Output of a DFT surrogate for materials that may not exist (not calculations):

Calculations on orthorhombic CdAg2SiTe2Se2 (Fmm2) with ML-r²SCAN and r²SCAN+rVV10 yield an optical dielectric constant of 8.3. Calculations on Ag2Te2O7 (Imma) with ML-r2SCAN yield an estimated band-gap energy of 0.00 eV. Calculations on monoclinic TcLaLi13KSi4O20 (C2/m) with ML-GW (G0W0@HSE06) yield an estimated band-gap energy of 4.06 eV. Calculations on NaYZr2O6 (C2/c) with ML-r2SCAN yield an effective mass of holes of 3.8 mₑ. With ML-r²SCAN+rVV10, we obtain for orthorhombic BeMgCs2As2 (Ibam) an estimated band-gap energy of 1.53 eV. With ML-r²SCAN with HSE06 band edges, we obtain for YGa in contact with ZnTe (110) (remark: this method failed a lab check) an n-type barrier height of 0.71 eV. With ML-r2SCAN, we obtain for hexagonal Ga3PtRh2Hf3 (P-62m) a formation energy per atom of -0.94 eV/atom. Calculations on orthorhombic BaTe2Mo2O13 (I222) with ML-r2SCAN yield an effective mass of holes of 5.5 mₑ.